Approximate values from a learned model for known or invented materials (not first-principles results):

## Ba1 O5 Pt1 W1 (space group #15)
ML-r2SCAN+U results
electron density-of-states effective mass: 2.5 m_0

## Al1 Ca9 Hf1 Pt6 Zn10 (space group #6)
ML-DFT (r2SCAN) results
ρλ product along the least favorable axis: 41 ×10⁻¹⁶ Ω m²

## Ir2 Mg2 Sn1 (space group #15)
ML-DFT (r2SCAN) results
DOS at EF: 0.15 per eV per atom

## Ca1 Cu2 In3 (space group #63)
ML-DFT (r2SCAN) results
DOS at EF: 0.19 per eV per atom

## LaFe2GaSi (space group P4/nmm)
ML-DFT (r2SCAN) results
lowest bulk plasmon energy: 14 eV

## TbHg(110) on V₂AlC(0001), fit 2
ML-r2SCAN+rVV10 results
work function difference (TbHg minus V₂AlC): -1.1 eV

## Zn2TeSe (space group P-4m2), (001) surface, from the bulk band edges
ML-hybrid DFT (HSE06) results
electron affinity χ: 3.6 eV

## Ag1 O3 Te1 (space group #148)
ML-DFT (r2SCAN) results
hole Fröhlich coupling constant: 3

## O6 Se1 Sn1 Sr1 (space group #149)
ML-DFT (r2SCAN) results
maximum piezoelectric energy-harvesting figure of merit (FOM): 1.3 GPa

## Ga2 Mn1 Se2 Te2 (space group #5)
ML-r2SCAN+rVV10 shifted to the HSE06 gap results
α_direct at λ = 589 nm: 0 per μm

## Al2 Fe3 Nb9 Ra4 (space group #187)
ML-DFT (r2SCAN) results
figure of merit ρ0λ: 31 ×10⁻¹⁶ Ω m²

## Ga1 Pt1 V1 (space group #187)
ML-DFT (r2SCAN) results
solar absorptance αs (opaque): 45 %